Mg4GaCu2NiTe8 (I-42m), at 300 K | ML-r2SCAN+rVV10 | phonon thermal diffusivity: 3.00 mm²/s
Cu2MnSnTe2S2 (C2), at 300 K | ML-r²SCAN | phonon thermal diffusivity: 2.89 mm²/s
orthorhombic MgHfO2F2 (#65), at 300 K | ML-r²SCAN | phonon thermal diffusivity: 2.97 mm²/s
monoclinic silver bismuth calcium sulfide Ag3BiCa2S6 (#12), at 300 K | ML-r²SCAN | phonon thermal diffusivity: 0.50 mm²/s
tetragonal Zn2SnSiN4 (#121), at 300 K | ML-r²SCAN | phonon thermal diffusivity: 18.8 mm²/s
Cs2IrOCl5 (Cmcm), at 300 K | ML-r2SCAN+rVV10 | phonon thermal diffusivity: 0.364 mm²/s
tetragonal WSnTeO6 (#102), at 300 K | ML-r2SCAN+U | phonon thermal diffusivity: 1.67 mm²/s
monoclinic RaSnTeO6 (#14), at 300 K | ML-r²SCAN | phonon thermal diffusivity: 2.26 mm²/s